Surrogate-model predictions for materials that may not exist:

* orthorhombic Mn2Sn3Ti in Cmmm, orthorhombic: ML-DFT (r2SCAN) Poisson ratio 0.212
* tetragonal F20FeMn3Tl12 in I422, tetragonal: ML-r²SCAN+U+rVV10 Poisson ratio 0.350
* trigonal Al6PtY2 in P-3m1, trigonal: ML-DFT (r2SCAN) Poisson ratio 0.298
* tetragonal Ce7Te36Ti14 in P-4, tetragonal: ML-r²SCAN+rVV10 Poisson ratio 0.252
* LuTa5S6 in C2/m: ML-DFT (r2SCAN) Poisson ratio 0.280
* orthorhombic I3NiRb in Cmcm, orthorhombic: ML-r²SCAN+U Poisson ratio 0.298
* rhombohedral ScSe8Ti4 in R-3m, rhombohedral: ML-DFT (r2SCAN) Poisson ratio 0.206
* tetragonal CuGe4Pt3Y2 in P-4m2, tetragonal: ML-DFT (r2SCAN) Poisson ratio 0.390
* trigonal BiO8Tl2Yb3 in P-3m1, trigonal: ML-r²SCAN+U Poisson ratio 0.333
* monoclinic C8H12N2O4S2Zn in P21, monoclinic: ML-r²SCAN+rVV10 Poisson ratio 0.293
* orthorhombic AuCoGa3Ni2Zr2 in Cmcm, orthorhombic: ML-DFT (r2SCAN) Poisson ratio 0.309
* Y5Sc4Ag in P4/mmm: ML-DFT (r2SCAN) Poisson ratio 0.260
* tetragonal ClFYb in P4/nmm, tetragonal: ML-DFT (r2SCAN) Poisson ratio 0.280
* hexagonal IrMgY in P-62m, hexagonal: ML-DFT (r2SCAN) Poisson ratio 0.325
* orthorhombic Ca3O5Ti in Pbam, orthorhombic: ML-DFT (r2SCAN) Poisson ratio 0.268
* orthorhombic cobalt monophosphide (CoP) in Pnma, orthorhombic: ML-DFT (r2SCAN) Poisson ratio 0.255
* BiGaWO6 in P-31c: ML-DFT (r2SCAN) Poisson ratio 0.307
* tetragonal C12H8CdP2Mg4S in P-421m, tetragonal: ML-r²SCAN+rVV10 Poisson ratio 0.297
* tetragonal Ba2FeNi8Sn3U2 in P42/mmc, tetragonal: ML-DFT (r2SCAN) Poisson ratio 0.322
* tetragonal Co5Ta4Zr in P4/mmm, tetragonal: ML-DFT (r2SCAN) Poisson ratio 0.314
* hexagonal CaGa3La2 in P6/mmm, hexagonal: ML-DFT (r2SCAN) Poisson ratio 0.238
* rhombohedral CoIn3W2 in R-3m, rhombohedral: ML-DFT (r2SCAN) Poisson ratio 0.296
* triclinic AgAs4Co4O15 in P-1, triclinic: ML-r²SCAN+U Poisson ratio 0.324
* orthorhombic BTa3 in Pbcm, orthorhombic: ML-DFT (r2SCAN) Poisson ratio 0.282
* RhAl3 in P63/mmc: ML-DFT (r2SCAN) Poisson ratio 0.313
* Pt8Ni2Ga in C2/m: ML-DFT (r2SCAN) Poisson ratio 0.361
* rhombohedral BaO6Sr2Te in R-3, rhombohedral: ML-DFT (r2SCAN) Poisson ratio 0.328
* orthorhombic C2Nb4Si in Cmcm, orthorhombic: ML-DFT (r2SCAN) Poisson ratio 0.292
* rhombohedral V7W6 in R-3m, rhombohedral: ML-DFT (r2SCAN) Poisson ratio 0.333
* monoclinic AlInPt in Cm, monoclinic: ML-DFT (r2SCAN) Poisson ratio 0.339
* BaLaO2F in P4/nmm: ML-r²SCAN+rVV10 Poisson ratio 0.377
* triclinic Cu13Ge3 in P1, triclinic: ML-DFT (r2SCAN) Poisson ratio 0.357